ML-hybrid DFT (HSE06) gives ZnHI (P4/nmm, #129) a refractive index of 2.09.

ML-hybrid DFT (HSE06) predicts that YErTm3Au3O12 (P-1) has a refractive index of 2.17.

ML-r2SCAN+U and HSE06 predicts that VZnSeSO₇ (P1̄, #2) has a refractive index of 1.82.

ML-hybrid DFT (HSE06) gives Ca5H7C6N7 (P-1) a refractive index of 1.78.

ML-DFT (r2SCAN) gives Au2Se (Pn-3m) a refractive index of 2.60.

ML-r2SCAN, of the electrons alone, at long wavelengths predicts that LaSc(BO₃)₂ (P1̄, #2) has a refractive index of 1.88.

ML-DFT (r2SCAN) predicts that Ba₃Al₃P₅ (P2₁, #4) has a refractive index of 2.74.

ML-hybrid DFT (HSE06) gives Ba₃Al₄O₉ (P1̄, #2) a refractive index of 1.68.

ML-r2SCAN+U and HSE06 predicts that La₂NiMnO₆ (R3̄, #148) has a refractive index of 2.40.

ML-hybrid DFT (HSE06) predicts that Pb(SO3)2 (P21/c) has a refractive index of 1.78.

ML-HSE06, of the electrons alone, at long wavelengths gives LuHfPaO₆ (P2₁2₁2₁, #19) a refractive index of 2.06.

ML-r2SCAN+U and HSE06 gives K₂GaO(P₂O₇) (P3̄m1, #164) a refractive index of 1.540.

ML-DFT (r2SCAN) gives Ge2As6O11 (P1) a refractive index of 1.94.

ML-hybrid DFT (HSE06) predicts that Rb2FrNiF6 (I4/mmm) has a refractive index of 1.504.

ML-r2SCAN and r2SCAN+rVV10 gives YPS4 (I41/acd) a refractive index of 2.36.

ML-r2SCAN+rVV10 and HSE06 predicts that VSe₄ (C2/c, #15) has a refractive index of 2.81.